Output of a DFT surrogate (not simulated directly):

With ML-r2SCAN+rVV10 and r2SCAN, we obtain for RaSr3Bi2O (I4mm, #107) an electron polaron mass of 0.230 m_e.
With ML-r2SCAN, we obtain for Mg2SnGeP4 (I-4) an electron polaron mass of 0.41 m_e.
With ML-r2SCAN+rVV10 and r2SCAN, we obtain for CaCdSe2 (P2/m) an electron polaron mass of 0.240 m_e.
Calculations on Ba2Sr2P2O (I4/mmm, #139) with ML-r2SCAN+rVV10 and r2SCAN yield an electron polaron mass of 0.319 m_e.
With ML-r2SCAN, we obtain for Cu2CdGeSe4 (I-42m, #121) an electron polaron mass of 0.057 m_e.
With ML-r2SCAN+rVV10 and r2SCAN, we obtain for Mo4AsSe4S4 (Cc) an electron polaron mass of 0.92 m_e.
Calculations on Ra2ZnTeO6 (R-3m) with ML-r2SCAN yield an electron polaron mass of 0.44 m_e.
With ML-r2SCAN+rVV10 and r2SCAN, we obtain for Li4Cu2SbAsS8 (P-4) an electron polaron mass of 0.89 m_e.
With ML-r2SCAN, we obtain for PrScTe3 (Pnma, #62) an electron polaron mass of 0.77 m_e.
With ML-r2SCAN, we obtain for CsBaZn3As3 (P1, #1) an electron polaron mass of 0.333 m_e.
Calculations on CaBiO2Br (P21/m, #11) with ML-r2SCAN yield an electron polaron mass of 2.08 m_e.
Calculations on Ca2CO3 (C2/c, #15) with ML-r2SCAN yield an electron polaron mass of 7.5 m_e.
Calculations on InAsO3 (Cmc21, #36) with ML-r2SCAN+rVV10 and r2SCAN yield an electron polaron mass of 0.69 m_e.
Calculations on MgCdS2 (Pmc21) with ML-r2SCAN+rVV10 and r2SCAN yield an electron polaron mass of 0.270 m_e.
Calculations on NaTlO2 (P63/mmc, #194) with ML-r2SCAN yield an electron polaron mass of 0.284 m_e.
Calculations on SrZn(AsO4)(ONa) (P212121, #19) with ML-r2SCAN yield an electron polaron mass of 0.74 m_e.